Estimates for ideal, clean interfaces

* GdVO4(110) [I41/amd]/RbAlF4(100) [P4/mbm] interface: surrogate r²SCAN+rVV10 work of separation W_sep 1 J m⁻²
* P-421c Pd4S(110) on P-6m2 MoP(10-11): surrogate r²SCAN+rVV10 work of separation W_sep 3.5 J m⁻²
* Fm-3m LaMg3(100) on R-3m PdCoO2(0001): surrogate r²SCAN+rVV10 work of separation W_sep 4.8 J m⁻²
* MnTe(10-10) [P63/mmc]/BiSe2(10-1) [C2/m] interface: surrogate r²SCAN+rVV10 work of separation W_sep 0.9 J m⁻²
* Pm-3m FeNi3(110) on Fm-3m SnTe(110): surrogate r²SCAN+rVV10 (remark: this method failed a lab check: work of separation) work of separation W_sep 2.3 J m⁻²
* PtS2(0001) [P-3m1]/GeS(100) [Pnma] interface: surrogate r²SCAN+rVV10 work of separation W_sep 0.4 J m⁻²
* MoP(10-11) [P-6m2]/ScAl3(100) [Pm-3m] interface: surrogate r²SCAN+rVV10 work of separation W_sep 3.5 J m⁻²
* P63/mmc AlTi4N3(0001) on F-43m TiPtSn(110): surrogate r²SCAN+rVV10 (remark: this method failed a lab check: work of separation) work of separation W_sep 4.1 J m⁻²